Estimates, from a fitted model

Columns: ML-estimated indentation hardness [gigapascals]; ML-estimated Young's modulus [GPa]
SnCO₃ (Pnma, No. 62) is 2.93, 36.7
CoScSrS₃ is 3.32, 94
Ag₃Ca₃BSb₃As is 2.81, 69
Na₂Ge₂O₅ is 3.89, 77
Ga₄Zn₇ is 3.20, 93
ZrFeCr is 8.0, 156
Hf₄.₈₅Co₀.₁₅CuSn₃ is 4.34, 172
MnY₂Si₂ (P4/mbm, No. 127) is 7.5, 158
Pd₀.₄Fe₀.₄Nb₀.₁₉₄Mo₀.₀₀₆ is 4.63, 212
HoB₆ is 23.0, 203
RhY₄Gd is 1.80, 59
Pt₃Zr₂ is 7.0, 165
Pd3S2 (R32) is 2.35, 98
Li₂Ge₃Au is 3.64, 76
CuS2Au4 is 1.16, 36.8
Ti₀.₇₃Zr₀.₂₇B₂ is 25.5, 555
TaNaSe is 2.50, 72
Ta0.18Nb0.82C is 17.4, 484
F₂Ga₂O₄Si is 10.7, 208
Gd5Fe0.1Cu2.9 is 1.98, 47.8
Mn1.4Sn2.6 is 2.25, 95
Ir₂₃B₆ is 9.1, 364
CaPt2Se3 is 2.38, 61
Mn₀.₀₅Fe₀.₉₅ is 2.89, 206
NdSiCl₃ is 1.95, 31.8
ScRh₃B₀.₆₉C₀.₃₁ is 8.8, 242
AgTe₇ is 0.93, 40.5
Zr0.92Y0.08O1.971 is 12.6, 215
B₃H₇S₂Sn is 1.66, 18.4
TmAg₃Te₃ is 1.03, 42.7
AgHf is 2.01, 152
SbIrSe is 10.7, 208